At the ML-r²SCAN level, Pd2FeY (space group #71) shows a volumetric mass density of 8.43 g/cc.
According to ML-r2SCAN+rVV10, MnCaCs2Cl6 (space group #225) has a volumetric mass density of 3.33 g/cc.